ML-r2SCAN+rVV10 gives SrCa2ZnS4 (Cmcm) a hole effective mass along c of 0.68 m_0.
ML-r2SCAN+U predicts that olivine LiNiAsO4 has a hole effective mass along c of 9.3 m_0.
ML-r2SCAN+rVV10 gives NaInBr4 (Pnma) a hole effective mass along c of 5.0 m_0.
ML-r²SCAN gives ZrTi15O32 (I-4m2) a hole effective mass along c of 4.6 m_0.
ML-r2SCAN+rVV10 gives PbIn2NpCl6 (R3) a hole effective mass along c of 3.9 m_0.
ML-r2SCAN+rVV10 predicts that Ca6Sn4S7O7 (P2_1) has a hole effective mass along c of 2.48 m_0.
ML-r²SCAN gives C16H6O10Ti2 (I4_122) a hole effective mass along c of 2.58 m_0.
ML-r2SCAN+rVV10 gives Cs2H3Br (Pc) a hole effective mass along c of 3.4 m_0.
ML-r²SCAN gives Dy2HfO5 (Pnma) a hole effective mass along c of 2.75 m_0.
ML-r2SCAN+rVV10 gives Ba3InAs3 (Cmce) a hole effective mass along c of 0.75 m_0.
ML-r2SCAN+rVV10 predicts that Ge6TeS6 (P1) has a hole effective mass along c of 1.23 m_0.
ML-r²SCAN gives Tb2SiO4S (P2_1/c) a hole effective mass along c of 1.81 m_0.